Machine-learning estimates, not calculations

Au(111) on Y-ended YB2(11−21) (aluminium diboride structure) by surrogate r2SCAN+rVV10 (remark: this method has passed no lab check, and failed one on pairs that react) -> work of separation W_sep 2.63 J m⁻²
Pm-3m Ti3InN(100) on Pm-3m SrMg(100) by surrogate r2SCAN+rVV10 -> work of separation W_sep 1.96 J m⁻²
cubic TiC(100)/rhombohedral Bi3Se4(0001) stack by surrogate r2SCAN+rVV10 -> work of separation W_sep 0.63 J m⁻²
trigonal Ti3O(10-10)/monoclinic Te2O5(001) stack by surrogate r2SCAN+rVV10 (remark: this method failed a lab check: work of separation) -> work of separation W_sep 6.2 J m⁻²
fcc Cu(111)/rhombohedral SrSn2As2(0001) stack by surrogate r2SCAN+rVV10 -> work of separation W_sep 1.31 J m⁻²
orthorhombic LaAsTe(100)/cubic NaCl(110) stack by surrogate r2SCAN+rVV10 -> work of separation W_sep 0.45 J m⁻²
NiAl(110) coating on rutile-type GeO2(101) by surrogate r2SCAN+rVV10 (remark: this method failed a lab check: a work of adhesion's change between two substrates) -> work of separation W_sep 2.22 J m⁻²
monoclinic TaSb2(001)/tetragonal BaO2(110) stack by surrogate r2SCAN+rVV10 (remark: this method failed a lab check: work of separation) -> work of separation W_sep 3.75 J m⁻²
tetragonal InGaAs2(100) [zincblende (110)]/orthorhombic ZnCl2(010) stack by surrogate r2SCAN+rVV10 -> work of separation W_sep 0.63 J m⁻²
P6/mmm LaCu2(0001) on Pm-3m FeRh(111) by surrogate r2SCAN+rVV10 -> work of separation W_sep 3.57 J m⁻²
Fddd TiSi2(010) on P-3m1 CaMg2Bi2(0001) by surrogate r2SCAN+rVV10 (remark: this method failed a lab check: work of separation) -> work of separation W_sep 1.55 J m⁻²
spinel MgSc2S4(110)/cubic GeTe(110) stack by surrogate r2SCAN+rVV10 -> work of separation W_sep 0.53 J m⁻²